Predictions of a model fitted to DFT for real and hypothetical materials (not calculations)

an ML model of a learned potential run on amorphous Ge46Si12Se33Te9 finished: mass density ρ_m = 4.45 g/cm^3